Estimated by a model fitted to DFT

* tetragonal HfH2(101) grown on hexagonal CaAgP(10-10): ML-estimated r2SCAN+rVV10 (remark: this method failed a lab check: work of separation) interface separation energy 1.84 J/m^2
* fcc Cu(100) grown on tetragonal MgH2(100): ML-estimated r2SCAN+rVV10 (remark: this method failed a lab check: work of separation) interface separation energy 1.59 J/m^2